# room-temperature ML-estimated bandgap for Rb2Be5GeSe4O4
value = '2.81 eV'
As for RbAgSe, its ML-estimated band gap is 1.6 eV.
Parameter used for Te0.7S0.3 — ML-estimated band gap E_g: 0.81 eV